Machine-learning estimates, not calculations

ML-r²SCAN+rVV10 run on Pm-3m SrMg(110) on P4/nmm NaMgAs(101) (remark: this method failed a lab check: work of separation) finished: interfacial work of separation = 0.8 J m⁻²
ML-r²SCAN+rVV10 run on TaTe4(110)/Pt(111) interface finished: interfacial work of separation = 1.6 J m⁻²
ML-r²SCAN+rVV10 run on c-BN(100)/DyCl3(001) interface finished: interfacial work of separation = 0.7 J m⁻²
ML-r²SCAN+rVV10 run on SrAg5(10-10)/Ge2As2Te5(0001) interface (remark: this method failed a lab check: work of separation) finished: interfacial work of separation = 1.2 J m⁻²
ML-r²SCAN+rVV10 run on Cr(110)/V3B2(100) interface finished: interfacial work of separation = 5 J m⁻²
ML-r²SCAN+rVV10 run on R-3m As(0001) on I-42d CuGaS2(110) (remark: this method failed a lab check: work of separation) finished: interfacial work of separation = 0.3 J m⁻²
ML-r²SCAN+rVV10 run on bcc W(100)/SrS(100) interface (remark: this method failed a lab check: work of separation) finished: interfacial work of separation = 1.3 J m⁻²
ML-r²SCAN+rVV10 run on Pd3Sn(111)/BaNbO3(100) interface finished: interfacial work of separation = 1.6 J m⁻²
ML-r²SCAN+rVV10 run on Mo2N(101)/InGaSb2(001) [zincblende (100)] interface (remark: this method failed a lab check: work of separation) finished: interfacial work of separation = 3.1 J m⁻²
ML-r²SCAN+rVV10 run on Nb2AlC(0001)/Ir(110) interface finished: interfacial work of separation = 6.6 J m⁻²
ML-r²SCAN+rVV10 run on P4/nmm TaMoN(001) on P63/mmc Ti3SiC2(0001) finished: interfacial work of separation = 3.6 J m⁻²
ML-r²SCAN+rVV10 run on CoAl(110)/Sr2NBr(10-14) interface (remark: this method failed a lab check: work of separation) finished: interfacial work of separation = 1.1 J m⁻²
ML-r²SCAN+rVV10 run on PtGe(001)/Ni3Sn4(100) interface finished: interfacial work of separation = 2.5 J m⁻²
ML-r²SCAN+rVV10 run on Pm-3n W(100) on Fm-3m Cs2ZrCl6(100) (remark: this method failed a lab check: work of separation) finished: interfacial work of separation = 0.4 J m⁻²
ML-r²SCAN+rVV10 run on K(110) coating on NaTaO3(120) (remark: this method failed a lab check: a work of adhesion's change between two substrates) finished: interfacial work of separation = 0.8 J m⁻²
ML-r²SCAN+rVV10 run on Pm-3n V3Ge(111) on P-3m1 Ba5Ta4O15(0001) (remark: this method failed a lab check: work of separation) finished: interfacial work of separation = 1.4 J m⁻²
ML-r²SCAN+rVV10 run on Pd3Sn(111)/ZrB2(0001) interface finished: interfacial work of separation = 4.2 J m⁻²
ML-r²SCAN+rVV10 run on Co2Si(001)/monoclinic HfO2(10-1) interface (remark: this method failed a lab check: work of separation) finished: interfacial work of separation = 1.4 J m⁻²
ML-r²SCAN+rVV10 run on Mg(0001) coating on β-silicon nitride-type Si3N4(10−10) (remark: this method failed its lab check) finished: interfacial work of separation = 1.1 J m⁻²
ML-r²SCAN+rVV10 run on LaZn(110)/TaIr3(111) interface finished: interfacial work of separation = 3.5 J m⁻²
ML-r²SCAN+rVV10 run on Ti3O(0001)/HfMo2(111) interface finished: interfacial work of separation = 5.8 J m⁻²
ML-r²SCAN+rVV10 run on Pm-3m HoHg(111) on Pm-3m TiIr3(100) finished: interfacial work of separation = 4 J m⁻²
ML-r²SCAN+rVV10 run on Zr(0001) coating on Ti-ended Ti3AlC2(0001) (remark: this method has passed no lab check, and failed one on pairs that react) finished: interfacial work of separation = 3.9 J m⁻²
ML-r²SCAN+rVV10 run on Ba3In2O6(001)/VFeSb(110) interface finished: interfacial work of separation = 1.1 J m⁻²
ML-r²SCAN+rVV10 run on R-3m TlBiTe2(0001) on Pnma YCuS2(001) finished: interfacial work of separation = 0.4 J m⁻²
ML-r²SCAN+rVV10 run on ZrRh3(111)/LiF(100) interface (remark: this method failed a lab check: work of separation) finished: interfacial work of separation = 0.7 J m⁻²
ML-r²SCAN+rVV10 run on CdZnTe2(100) [zincblende (110)]/Ag2GeS3(110) interface finished: interfacial work of separation = 0.3 J m⁻²
ML-r²SCAN+rVV10 run on Os(0001)/Te2SO7(110) interface (remark: this method failed a lab check: work of separation) finished: interfacial work of separation = 1.4 J m⁻²
ML-r²SCAN+rVV10 run on K(110)/MgF2(110) interface (remark: this method failed a lab check: work of separation) finished: interfacial work of separation = 0.5 J m⁻²
ML-r²SCAN+rVV10 run on WSi2(101)/LaOBr(001) interface (remark: this method failed a lab check: work of separation) finished: interfacial work of separation = 0.2 J m⁻²
ML-r²SCAN+rVV10 run on F-43m TiPtGe(110) on I-42m Cu2CdGeSe4(103) finished: interfacial work of separation = 1.8 J m⁻²
ML-r²SCAN+rVV10 run on Re(10-10)/YB12(100) interface finished: interfacial work of separation = 5 J m⁻²